Machine-learning estimates, not calculations

| Formula | Functional | Interface separation energy [J m-2] |
|---|---|---|
| D8m W₅Si₃(110) grown on L12-ordered CuAu₃(111) | surrogate r2SCAN+rVV10 | 3.35 |